Machine-learning estimates, not calculations

cubic MgO in Fm-3m, #225, sodium atom occupying a magnesium lattice site complexed with interstitial chromium (Na_Mg–Cr_i) / ML-HSE / pairing energy ((Na_Mg–Cr_i)• from Na_Mg′ + Cr_i••, > 0 is attractive) 1.13 eV
α-quartz SiO2 in P3_221, #154, gallium atom occupying an oxygen lattice site complexed with interstitial copper (Ga_O–Cu_i) / ML-HSE / pairing energy ((Ga_O–Cu_i)× from Ga_O′ + Cu_i•, > 0 is attractive) 2.31 eV
zinc-blende AlAs in F-43m, interstitial C next to interstitial Na / ML-estimated HSE / pairing energy ((C_i–Na_i)′ from C_i′′ + Na_i•, > 0 is attractive) 1.31 eV
cubic Pt in Fm-3m, #225, vacancy-mediated vanadium diffusion on the platinum sublattice, fcc / surrogate r²SCAN / migration barrier 1.17 eV
anatase TiO2 in I41/amd, La on Ti's site next to Se on O's site / surrogate HSE / pairing energy ((La_Ti–Se_O)′ from La_Ti′ + Se_O×, > 0 is attractive) 0.01 eV
rutile GeO2, nitrogen atom occupying an oxygen lattice site complexed with interstitial sodium (N_O–Na_i) / ML-predicted HSE / pairing energy (Fermi level in the middle of the gap, > 0 is attractive) 0.27 eV
cubic Cu2O in Pn-3m, #224, Ar_i migration, cuprite, neutral charge state / ML-predicted r²SCAN / migration barrier 0.33 eV
monoclinic ZrO2, indium atom occupying a zirconium lattice site complexed with a tungsten atom occupying a zirconium lattice site (InZr–WZr) / ML-estimated HSE / pairing energy ((In_Zr–W_Zr)′ from In_Zr′ + W_Zr×, > 0 is attractive) 0.11 eV
2H-MoS2 in P6_3/mmc, #194, niobium atom occupying a molybdenum lattice site complexed with the sulfur vacancy (NbMo–VS) / estimated HSE (remark: shallow levels aren't counted) / (1-/2-) thermodynamic transition level above the valence band edge 1.34 eV
β-Si3N4 in P63/m, P on Si's site next to Y on Si's site / ML-HSE / pairing energy (Fermi level at the conduction band minimum, > 0 is attractive) -0.85 eV
hexagonal La2O3 in P-3m1, vacancy of O next to interstitial Li / estimated HSE (remark: shallow levels aren't counted) / (2+/1+) thermodynamic transition level above the valence band edge 3.7 eV
Si2N2O in Cmc21, S on N's site next to S on O's site / ML-estimated HSE / pairing energy ((S_N–S_O)•• from S_N• + S_O•, > 0 is attractive) -0.38 eV
cubic CaF2 in Fm-3m, #225, beryllium atom occupying a calcium lattice site complexed with a nitrogen atom occupying a fluorine lattice site (BeCa–NF) / surrogate HSE / pairing energy (Fermi level in the middle of the gap, > 0 is attractive) 1.07 eV
B4 ZnO, arsenic atom occupying an oxygen lattice site complexed with a magnesium atom occupying a zinc lattice site (AsO–MgZn) / ML-estimated HSE / pairing energy ((As_O–Mg_Zn)′ from As_O′ + Mg_Zn×, > 0 is attractive) -0.23 eV
cubic C in Fd-3m, #227, lithium substitutional complexed with interstitial potassium (Li_C–K_i) / ML-predicted HSE (remark: shallow levels aren't counted) / (0/1-) thermodynamic transition level above the valence band edge 2.39 eV
tetragonal GaInAs2 in P-4m2, #115, migration of the F_As–V_As pair, ordered zinc-blende, 3+ charge state / estimated r²SCAN / migration barrier 2.17 eV